Learned estimates of DFT results for materials that may not exist (not calculations):

LuIr₂(100) (Fd3̄m) contact on K₃Sb(0001) (P6₃/mmc) by ML-r2SCAN+rVV10 with HSE06 band edges (remark: this method failed a lab check) => n-type Schottky barrier height -0.28 eV
CH₇BrCuN₂O₆ [Pnma] by ML-r2SCAN+rVV10 => electron effective mass m* 18.5 m0
Zn₂P₂O₇ [C2/m], (010) surface plane, from the bulk band edges by ML-HSE06 => ionisation energy 8.06 eV
Bi(0001) on ThO2(110) (fluorite structure) by ML-r2SCAN+rVV10 with HSE06 band edges => n-type Schottky barrier height 4.27 eV